Predictions of a model fitted to DFT for real and hypothetical materials (not first-principles results):

crystal & space group & case & theory & result \\
\hline
VGaAl$_2$ & I4/mmm, #139 & (101) surface & ML-RPBE & adsorption energy of CO by RPBE -1.49 eV \\
TiNb$_4$C$_4$ & C2/m, #12 & (10$\bar{1}$) surface & an ML model of the study of adsorption in HSE06+D4 (starting from r2SCAN's structures) & adsorption energy of H by HSE06+D4 -0.97 eV \\
BaTi$_2$Al$_{10}$Ga$_{10}$ & Pmc2$_1$, #26 & (110) surface & an ML model of the study of adsorption in HSE06 (starting from r2SCAN's structures) & adsorption energy of NH3 by HSE06 -0.84 eV \\
V$_{13}$Mo$_3$ & Amm2, #38 & (102) surface & ML-DFT (r2SCAN) & adsorption energy of H by r2SCAN -1.10 eV \\
Ni9Ge4S2 & I-42m & (102) surface & ML-DFT (r2SCAN) & adsorption energy of O by r2SCAN 0.47 eV \\
HfZrCSe & P-6m2 & (10-11) surface & ML-RPBE & adsorption energy of N by RPBE -1.48 eV \\
CaSiAs$_2$ & I$\bar{4}$2d, #122 & (110) surface & ML-BEEF-vdW, on RPBE's structures & adsorption energy of OH by BEEF-vdW -1.01 eV \\
Rh$_4$TiPd & P4/mmm, #123 & (214) surface & an ML model of the study of adsorption in HSE06+D4 (starting from r2SCAN's structures) & adsorption energy of H by HSE06+D4 -0.98 eV \\
LaTa$_2$O$_4$ & Cmcm, #63 & (130) surface & ML-DFT (r2SCAN) & adsorption energy of H by r2SCAN -0.75 eV \\
ScNiGaN & P4/nmm, #129 & (101) surface & ML-DFT (r2SCAN) & adsorption energy of O by r2SCAN -1.25 eV \\
Sr2AuZn2 & Amm2 & (120) surface & ML-DFT (r2SCAN) & adsorption energy of H by r2SCAN -0.42 eV \\
Sc$_5$TaC$_6$ & C2/m, #12 & (10$\bar{1}$) surface & ML-BEEF-vdW, on RPBE's structures & adsorption energy of O by BEEF-vdW -1.57 eV \\
Pt$_6$AlGe & P4/mmm, #123 & (112) surface & ML-RPBE & adsorption energy of OH by RPBE 0.05 eV \\
hafnyl sulfate & C2/c, #15 & (001) surface & an ML model of the study of adsorption in HSE06+D4 (starting from r2SCAN+rVV10's structures) & adsorption energy of O by HSE06+D4 3.42 eV \\
Ti3GeN & Cmcm & (130) surface & ML-DFT (r2SCAN) & adsorption energy of O by r2SCAN -3.02 eV \\
MoTcC$_2$ & R$\bar{3}$m, #166 & (01$\bar{1}$8) surface & ML-RPBE & adsorption energy of H by RPBE -0.43 eV \\